Surrogate-model predictions

- 2H-AlN, complex of interstitial H and a N self-interstitial: ML-estimated DFT-HSE06 binding energy (positive if they attract) (Fermi level at the valence band's top) -0.83 eV
- tetragonal SrTiO3, complex of Mn replacing Sr and N replacing O: ML-DFT-HSE06 binding energy (positive if they attract) (Mn_Sr(+1) + N_O(+5) → Mn_Sr–N_O(+6)) 0.9 eV
- zinc-blende SiGe, complex of Ag replacing Si and interstitial K, modeled as an ordered alloy: ML-estimated DFT-HSE06 binding energy (positive if they attract) (Ag_Si(0) + K_i(+1) → Ag_Si–K_i(+1)) 0.31 eV
- cubic Sc2O3 in Ia-3, Ti on Sc's site next to a vacancy of O: ML-predicted DFT-HSE06 binding energy (positive if they attract) (Ti_Sc(+1) + v_O(+2) → Ti_Sc–v_O(+3)) -0.25 eV
- C in Fd-3m, No. 227, complex of a substitutional F dopant and a substitutional O dopant: surrogate DFT-HSE06 binding energy (positive if they attract) (F_C(+1) + O_C(0) → F_C–O_C(+1)) 5.77 eV
- alpha-Al2O3 in R-3c, No. 167, complex of C replacing O and interstitial Na: estimated DFT-HSE06 binding energy (positive if they attract) (Fermi level at mid-gap) 0.98 eV
- hafnon (HfSiO4), complex of Sb replacing Si and Ti replacing Si: ML-DFT-HSE06 binding energy (positive if they attract) (Sb_Si(+1) + Ti_Si(-1) → Sb_Si–Ti_Si(0)) 0.45 eV
- monoclinic ZrO2, complex of B replacing Zr and interstitial Cl: surrogate DFT-HSE06 binding energy (positive if they attract) (B_Zr(-1) + Cl_i(+1) → B_Zr–Cl_i(0)) 1.58 eV